Surrogate-model predictions

formula; symmetry; system; method; remark; result
polar orthorhombic HfO₂; Pca2₁, No. 29; interstitial manganese (Mnᵢ) diffusion, q=+4; ML-predicted r2SCAN; -; migration barrier 2.91 eV
wurtzite AlN; P6₃mc, No. 186; Re_Al–Sc_Al; estimated HSE06; -; Eb (Re_Al (q = +3) + Sc_Al (q = 0) → (Re_Al-Sc_Al) (q = +3), energy cost of separating the pair) -0.07 eV
alpha-Al₂O₃; -; Be_Al–Va_Al; ML-estimated HSE06; shallow levels aren't counted; (-2/-1) CTL above the VBM 1.85 eV
4H-SiC; -; Liᵢ–Nᵢ; ML-HSE06; -; Eb (neutral pair from neutral constituents, energy cost of separating the pair) 3.03 eV
monoclinic ZrO₂; P2₁/c, No. 14; Ni_Zr–Y_Zr; ML-estimated HSE06; shallow levels aren't counted; (-2/-1) CTL above the VBM 1.85 eV
bixbyite In2O3; Ia-3; F on O's site next to interstitial N; surrogate HSE06; shallow levels aren't counted; (+2/+3) CTL above the VBM 0.92 eV
monoclinic Ga₂O₃; -; In_Ga–Mo_Ga; ML-predicted HSE06; shallow levels aren't counted; (+1/+2) CTL above the VBM 2.04 eV
diamond cubic Si; Fd3̄m, No. 227; P_Si–Siᵢ; ML-HSE06; -; Eb (P_Si (q = +1) + Siᵢ (q = +2) → (P_Si-Siᵢ) (q = +3), energy cost of separating the pair) -0.72 eV